Crystal, Space group, System, Theory, Result
orthorhombic GaS4Tl5, Pmmn, temp. 300 K, ML-r2SCAN+rVV10, heat-capacity-weighted mean anharmonic linewidth relative to frequency (%) 7.90
Ti6PdZn, Pm-3, -, ML-r²SCAN, volume 16.0 A^3/atom
tetragonal ordered Hg0.2Zn0.8Te, I-4, -, "ML-r2SCAN, of the electrons alone, at long wavelengths", optical anisotropy Δn 0.012
tetragonal FLaPSn, P4/mmm, -, ML-r²SCAN, Young's modulus of elasticity 76 GPa
orthorhombic As4Ca3Ga2, Pnnm, -, ML-r2SCAN and r2SCAN+rVV10, ε_ionic 7.6
monoclinic BBeO8PS, P2, -, ML-r²SCAN, Debye temperature 617 K
monoclinic As9CuGa15HfInSe12, P2_1/m, -, ML-HSE, estimated direct band gap 0.84 eV
KFeBr6, R-3m, -, ML-r2SCAN shifted to the HSE06 gap, static index of refraction (electronic only) 2.85
Na2B2TeSe6, Fdd2, -, ML-r2SCAN+rVV10 shifted to the HSE06 gap, birefringence at 589 nm 0.76
tetragonal N11Nd3Si6, P4bm, -, ML-r²SCAN, cohesive energy Ec 6.14 eV/atom
tetragonal In12La3Mg, P4/mmm, -, ML-r²SCAN, mean acoustic wave velocity 2.08 km/s
tetragonal AuBeIn2Ir6Rh2, I4/mmm, -, ML-r²SCAN, D(EF) 0.77 per eV per atom
tetragonal La2BiO2(103)/hexagonal Ta5N6(0001) stack, -, -, ML-r2SCAN+rVV10, contact potential difference -0.23 eV
triclinic CeLi4S8Y3, P1, -, ML-r2SCAN + SOC, spin-orbit-induced spin splitting in the valence band 0.68 meV
IrW2O6, P42/mnm, -, ML-r²SCAN, Young's modulus of elasticity 281 GPa
Y2MgIr2, P4/mbm, -, ML-r²SCAN, magnetic moment 0.000 μB/atom
ZrTiIr8N8, P2/m, -, ML-r²SCAN, resistivity–mean free path product along the best axis 9.3 ×10⁻¹⁶ Ω m²
LuPd12, I4/mmm, -, ML-r²SCAN, D(EF) 1.32 per eV per atom
monoclinic AgGe3Sc2, C2/m, -, ML-r²SCAN, ε2 at 1.5 eV excluding the intraband (Drude) term 26.8
trigonal Ni6PdSi, P3m1, -, ML-r²SCAN, volume-normalised absorption cross-section of a small spherical particle in water over 400–700 nm 17.1 μm²/μm³
cubic Ba4ErO12Sn3, Im-3m, -, ML-r²SCAN, spectral reflectance R(λ) at 550 nm 8.8 %
banalsite (Al4BaNa2O16Si4), Iba2, -, ML-r²SCAN, phonon cutoff frequency 1161 cm-1
NaLiY5B8, P63mc, -, ML-r²SCAN, spectral reflectance R(λ) at 650 nm 41.8 %
tetragonal Ba3Cu4Zr, P4/mmm, -, ML-r²SCAN, ε2 at 1 eV excluding the intraband (Drude) term 20.5
orthorhombic CaLa2Pd, Amm2, -, ML-r²SCAN, minimum plasma frequency 2.22 eV
Mg28ZrIn2Sn2Te36, P-1, -, ML-HSE, R (below Eg) 0.209
tetragonal Pt5SiZn, P4/mmm, -, ML-r²SCAN, bulk modulus −V(∂P/∂V) 227 GPa
orthorhombic AsCa2MgSb, Cmc2_1, -, ML-r2SCAN and r2SCAN+rVV10, electronic polarizability αe 23.1 Å³ per formula unit
orthorhombic Cd3F9I2SiTl3, Pnma, -, ML-r2SCAN+rVV10, estimated smallest direct gap including spin–orbit coupling (SOC) 2.69 eV
rhombohedral Cr3Ir5S2Sb8Se6, R3, -, ML-r²SCAN, theoretical density 8.76 g/cm3
"Zn0.1875Cd0.8125Se/In0.6875Al0.3125As, coherently strained to (001)-oriented InP", -, -, ML-HSE06 + SOC, estimated energy gap of In0.6875Al0.3125As 1.02 eV
monoclinic Si2SnTe5, P2_1/c, -, ML-r2SCAN+rVV10, cohesive energy Ec 3.36 eV/atom